| Formula | Space group | Theory | αe [Å³ per formula unit] |
|---|---|---|---|
| HoO3Ta | Ima2, orthorhombic | ML-HSE06 | 9.2 |
| Li4Sr4Sb3As | P63/mmc | ML-HSE06 | 50.9 |
| CdMgSSe | R3m, rhombohedral | ML-r2SCAN and r2SCAN+rVV10 | 13.9 |
| LiO6SbSc2 | R3, rhombohedral | ML-r2SCAN | 13.4 |
| Pr6TaNbO14 | Cmcm | ML-HSE06 | 39.6 |
| Cs3Ni2S3Se4Zn3 | C2/c, monoclinic | ML-r2SCAN | 52.8 |
| F6K4V | R-3c, rhombohedral | ML-HSE06 | 11.4 |
| O16Po7Ru | P6_3/mmc, hexagonal | ML-HSE06 | 54.3 |
| B2CuO16S4 | P-1, triclinic | ML-HSE06 | 21.2 |
| Am3GaO6 | Cmc2_1, orthorhombic | ML-HSE06 | 18.5 |
| Zn2SnGeP4 | I-4 | ML-r2SCAN | 31.0 |
| B2O9Te2Th | P222_1, orthorhombic | ML-r2SCAN and r2SCAN+rVV10 | 21.3 |
| B2In3Nb3O12 | P-62m, hexagonal | ML-HSE06 | 37.7 |
| Nb2O21P6Sr | C2/m, monoclinic | ML-r2SCAN | 39.0 |
| IScSe | Pmmn, orthorhombic | ML-r2SCAN and r2SCAN+rVV10 | 14.4 |
| Ag3O2S2Ta | Cmm2, orthorhombic | ML-r2SCAN and r2SCAN+rVV10 | 22.7 |
| MgO8SnV2 | C2/m, monoclinic | ML-r2SCAN | 17.3 |
| Na3Sr9Ta3GeO20 | R-3c | ML-HSE06 | 50.3 |
| strontium hexafluorogermanate (SrGeF6) | R-3, rhombohedral | ML-HSE06 | 6.9 |
| B6HfO18Sr7 | P4_2/m, tetragonal | ML-HSE06 | 40.3 |
| AsGaS4 | Pc, monoclinic | ML-HSE06 | 19.7 |
| ClHfO4V | C2/m, monoclinic | ML-r2SCAN | 13.0 |
| NdSbO4 | C2/c | ML-r2SCAN | 9.5 |
| KO4PaV | Imma, orthorhombic | ML-HSE06 | 12.6 |
| nickel(II) niobate (NiNb2O6) | P4_2/mnm, tetragonal | ML-HSE06 | 14.4 |
| BeSiAsP | I4/mcm | ML-r2SCAN | 12.0 |
| BLaO5Si stillwellite | P3_1, trigonal | ML-r2SCAN+U and HSE06 | 9.2 |
| strontium oxide chloride (Sr4OCl6) | P6_3mc, hexagonal | ML-r2SCAN and r2SCAN+rVV10 | 26.2 |
| As4GeNa2S8Si2Zn7 | I-4, tetragonal | ML-HSE06 | 58.6 |
| F5FeNa2 | Pnma, orthorhombic | ML-r2SCAN+U and HSE06 | 6.50 |
| O3Tl2Zr | P2_1/m, monoclinic | ML-r2SCAN and r2SCAN+rVV10 | 16.9 |
| Mg8S7Sb8Se21 | C2/m, monoclinic | ML-r2SCAN | 85 |